A fitted model's guesses for known or invented materials (not calculations)

## interface of AgNbO₃ with BaSnₓTi₁₋ₓO₃ (x = 0.5), pseudomorphic on KNb₀.₇₅Sb₀.₂₅O₃(001)
an ML model of a dielectric-dependent hybrid+SOC results
remark: this method failed a lab check
hole barrier from the first layer into the second: 0.97 eV